Machine-learning estimates, not calculations

estimated r2SCAN+rVV10 gives the cubic PdSb2(110)/tetragonal TiSb2(101) interface a work of separation of 1.7 J/m².